Estimates for ideal, clean interfaces

With ML-predicted r²SCAN+rVV10, we obtain for a rock-salt HoS(100)/hexagonal VP(10-10) junction a work of separation (WoS) of 1.41 J/m^2.